Estimates, from a fitted model

# ML-estimated atomic volume [Å³]
Tb2CuSi4O12 12.7
CaRh4Sb2Ge4 17.8
Sr2B3O9 12.0